crystal & space group & system & method & remark & result \\
\hline
Au/Ga$_2$AsP(110) interface & - & - & ML-r²SCAN & - & areal energy density of the interface 0.64 J/m² \\
Ba$_2$Mg(BO$_3$)$_2$ & R$\bar{3}$m, #166 & Rh-on-B substitution, at the chemical potential limit most favorable to the defect & ML-r2SCAN with HSE06 band edges & further charges may be stable & formation energy ΔE$_f$ with the Fermi level at the center of the bandgap 1.94 eV \\
Ba$_{26}$SeBi$_9$ & P6$_3$/mcm, #193 & - & ML-r2SCAN+rVV10 & - & estimated bandgap energy 0.00 eV \\
Y$_3$Au$_4$Ga$_7$ & C2/m, #12 & - & ML-r²SCAN & - & shear elastic modulus 43.6 GPa \\